ML estimates for real and hypothetical materials (not calculations):

Calculations on N3 Te1 Ti4 (space group P-6m2, hexagonal) with ML-DFT-r2SCAN yield a modulus of elasticity in shear of 120 GPa.

Calculations on melt-quenched amorphous GeSiSbTeSe (atomic ratio Ge:Si:Sb:Te:Se = 25:12:34:23:6) with ML-r2SCAN+D3 (remark: a learned potential made the glass) yield an energy of formation per atom of 0.1 eV/atom.

Calculations on a (3 0 1)-oriented surface of thorium monosilicide (space group Pnma, orthorhombic) with ML-DFT-r2SCAN yield a work function φ of 3.1 eV.

Calculations on a (1 1 0)-oriented surface of Al1 Mg1 Sc1 Se4 (space group P4122, tetragonal) with ML-r2SCAN+rVV10 yield an E_surf of 0.7 J/m2.